Approximate values: calculated results with some random noise added.

The approximate r²SCAN value of the energy barrier for migration within the (0 0 1) plane for Zr<sub>i</sub> migration in bulk 2H-MoS<sub>2</sub> (P6<sub>3</sub>/mmc, No. 194, neutral charge state) (remark: In r2SCAN a form with the displaced host atom further from the guest, or the host further rearranged, lies up to 0.3 eV below the lowest compact form) is 0.88 eV.
Approximate r²SCAN+rVV10 puts the W<sub>sep</sub> for the Ti<sub>8</sub>C<sub>5</sub> (01-12) (R-3m)/CdSnAs<sub>2</sub> (100) (I-42d) interface (remark: this method failed a lab check: work of separation) at 1.8 J m-2.
Estimated electron Schottky barrier for NbNi<sub>3</sub> on AlGaN<sub>2</sub> (0001) (remark: this method failed its lab check) (approximate r²SCAN with HSE06 band edges): about 1.58 eV.
We report the approximate r²SCAN+rVV10 with HSE06 band edges hole barrier from SiC into Ba<sub>2</sub>ZrO<sub>4</sub> for the 6H SiC (10-10)/Ba<sub>2</sub>ZrO<sub>4</sub> (001) (I4/mmm) heterointerface as 0.51 eV.
The approximate r²SCAN+rVV10 with HSE06 band edges data give the hole barrier from HgI<sub>2</sub> into GeSe for GeSe on HgI2 (remark: this method failed a lab check: barrier for holes) as about -1.30 eV.
Note on Hf on Al's site next to N on O's site in α-Al2O3 (R-3c): lowest total energy found for defects 3.86 Å apart minus that of the nearest pair in the 0 charge state with approximate r²SCAN is about 0.5 eV.
Approximate HSE puts the energy barrier for migration within the (0 0 1) plane for F migration by the interstitial mechanism in InGaAs2 (P-4m2, ordered zinc-blende, charge -1) (remark: The lowest form's or the saddle's largest moves, in the smaller cell and then in HSE06, add up to over 0.8 Å, so HSE06's value is less sure) at about 0.9 eV.
System: the Sb<sub>2</sub>S<sub>3</sub> (101) (Pnma)/Sr<sub>2</sub>NI (10-11) (R-3m) heterointerface; functional: approximate r²SCAN+rVV10 with HSE06 band edges; hole barrier from Sb<sub>2</sub>S<sub>3</sub> into Sr<sub>2</sub>NI: about -0.45 eV.
The approximate r²SCAN result for the unrelaxed interfacial separation energy per unit area of crystalline Cr on top of a-ZrO<sub>2</sub>, interfacial oxygen 4.5 nm⁻² (remark: a learned potential made the glass) is 2.85 J m-2.
When Si/Si0.875Ge0.125 on Si(110) is treated with approximate HSE06 + spin-orbit coupling, the hole barrier from Si into Si<sub>0.875</sub>Ge<sub>0.125</sub> is about -0.17 eV.
Estimated (2-/0) defect level above the top of the valence band for La on Hf's site next to Sc on Hf's site in HfZrO4 (Pc, an ordered alloy) (remark: the host may rearrange around La_Hf–Sc_Hf(0)) (approximate PBE0): about 1.64 eV.
Note that the approximate HSE bulk-to-interface segregation energy ΔE<sub>seg</sub> (Al<sub>0.25</sub>Ga<sub>0.75</sub>N bulk reference) for Mg in place of Al or Ga at the interface of Al0.25Ga0.75N on GaN(0001) (2.85×10¹⁴ per cm²) is about -0.04 eV.
As for the In-vacancy pair (In<sub>Hf</sub>–Vac<sub>O</sub>) in baddeleyite-type HfO<sub>2</sub>, the lowest total energy found for defects 3.57 Å apart minus that of the nearest pair in the +1 charge state with approximate r²SCAN comes out at 0.63 eV.
